| Crystal | Symmetry | Theory | Universal elastic anisotropy index |
|---|---|---|---|
| cubic ScMnPt₂ | #225 | ML-r²SCAN | 8.1 |
| monoclinic La₂Y₇Ga₂Fe | #7 | ML-r²SCAN | 0.38 |
| triclinic C₃H₅N₂RbO₄S | #2 | ML-r²SCAN+rVV10 | 3.1 |
| rhombohedral V₃Mo₃La₂ | #155 | ML-r²SCAN | 0.78 |
| orthorhombic La₆Y₆Fe₂Sn₇Pt₂ | #71 | ML-r²SCAN | 0.32 |
| tetragonal Ca₄CoZn | #123 | ML-r²SCAN | 0.34 |
| tetragonal Nb₄CrFe₃ | #123 | ML-r²SCAN | 0.254 |
| tetragonal Hf₅NbCo₄ | #123 | ML-r²SCAN | 0.058 |
| tetragonal Sr₃Rh₂O₇ | #139 | ML-r²SCAN+U | 0.241 |
| Zr8Ta4Si12Ni9Ge3 | R3m | ML-r²SCAN | 0.071 |
| tetragonal Pd₅Ni₄Cu | #123 | ML-r²SCAN | 1.23 |
| NbAs | P63/mmc | ML-r²SCAN | 1.53 |